NpAsS [#71], (010) slab by ML-r2SCAN+rVV10 => E_surf 0.9 J m-2
BaMgCrF7 [#9] by ML-r2SCAN+U => ΔEf -3.7 eV/atom
Fe7Co [R-3m], neutral Co vacancy, Co-rich by ML-r2SCAN meta-GGA => formation energy E_f 2.4 eV
Si2N2O(100) covered by rhombohedral Ga2O3(0001) by ML-r2SCAN+rVV10 with HSE06 band edges => band offset VBM(film) − VBM(substrate) -0.2 eV
TiTaN3 [#1] by ML-r2SCAN meta-GGA => shear modulus G 119 GPa
Cu2SnTeSe2 [#44], neutral Cu vacancy (V_Cu), Cu-rich conditions by ML-r2SCAN meta-GGA => formation energy E_f 0.2 eV
Ga0.125Al0.875Sb–Al0.25In0.75As heterointerface grown on GaSb(001) by ML-HSE06 with spin–orbit coupling (remark: this method failed a lab check) => band offset CBM(second layer) − CBM(first layer) -1.1 eV
Zr2Ge2H19C20Br13 [#143] by ML-r2SCAN+rVV10 => estimated band-gap energy 1.5 eV
Sr3Se2S [#164], O atom occupying a S lattice site (O_S) by ML-HSE06 hybrid DFT (remark: further charges may be stable) => transition level ε(0/−) measured from the VBM 3.5 eV
monolayer α-In2Se3 (octahedral In down) on Y(0001) by ML-r2SCAN+rVV10 with HSE06 band edges (remark: this method failed a lab check) => n-type Schottky barrier 0.0 eV
CuAu(101) in contact with ZnO(10−10) by ML-r2SCAN+rVV10 (remark: this method failed a lab check) => work of separation 1.4 J m-2
Ti6GaGe [#115] by ML-r2SCAN meta-GGA => free-carrier plasma frequency 2.6 eV
amorphous Si0.41Zn0.26Se0.23S0.1 by ML-r2SCAN with HSE06's shift (remark: a learned potential made the glass; this method failed a lab check) => estimated E_Tauc 1.6 eV
CuAgS4 [#14] by ML-r2SCAN meta-GGA => B0 68 GPa
Au(111) covered by FePt(001) by ML-r2SCAN+rVV10 (remark: this method failed a lab check) => work of separation 3.5 J m-2
Ni(111) in contact with ZrSi(210) by ML-r2SCAN+rVV10 (remark: this method failed a lab check) => work of separation 3.8 J m-2
ZnP [#14] by ML-r2SCAN meta-GGA => hole effective mass mh* 0.4 m_e
amorphous MgTe/GaAs by ML-r2SCAN with hybrid band edges (remark: a learned potential made the glass; this method failed a lab check) => band offset CBM(insulator) − CBM(semiconductor) 1.6 eV
amorphous Te0.8Sb0.09P0.07S0.04 by ML-r2SCAN+rVV10 (remark: a learned potential made the glass) => volumetric mass density 5.6 g/cm^3
RhSn10Ge4AsO32 [#69] by ML-r2SCAN meta-GGA => conduction-band effective mass 0.25 m_e
BiRhBr6 [#136] by ML-r2SCAN and r2SCAN+rVV10 => electronic dielectric constant 5.3
C12H7Cl2NO6 [#7] by ML-r2SCAN+rVV10 => conduction-band effective mass 8 m_e
Na2GaMoO4 [#166], (11-20) slab, from the bulk band edges by ML-HSE06 hybrid DFT => VBM depth below vacuum 3.7 eV
trigonal Si3N4(10-10) covered by Cu2GeTe3(010) by ML-r2SCAN+rVV10 (remark: this method failed a lab check) => work of separation 1.1 J m-2
Sc4Li3Al [#123] by ML-r2SCAN meta-GGA => free-carrier plasma frequency 2.7 eV
CsPaO3 [#227] by ML-r2SCAN meta-GGA => B0 119 GPa
Gd2Si4CN6 [#14], temp. 300 K by ML-r2SCAN meta-GGA => lattice thermal conductivity κl in the absence of isotopic disorder 3 W/(m K)
Cd0.6875Zn0.3125Se–Hg0.125Zn0.375Mg0.5Se heterointerface grown on InP(110) by ML-HSE06 with spin–orbit coupling (remark: this method failed a lab check) => band offset CBM(second layer) − CBM(first layer) 0.4 eV
CaBi2O4 [P21/c], O vacancy, in the growth that favours it most by ML-r2SCAN with HSE06 band edges (remark: further charges may be stable) => formation energy for EF in the middle of the band gap 0.7 eV
Bi2O2(TeO3) [#64] by ML-r2SCAN+rVV10 => B0 57 GPa
CaSnO3/SrSnO3 on Ba0.5Sr0.5Sn0.5Ge0.5O3(001) by an ML model of a dielectric-dependent hybrid with spin–orbit coupling (remark: this method failed a lab check) => band offset VBM(first layer) − VBM(second layer) 0.0 eV
amorphous Fe0.81P0.14B0.05 by ML-r2SCAN meta-GGA (remark: a learned potential made the glass; the modulus is about 15% above a fully relaxed glass's) => Young's modulus E 149 GPa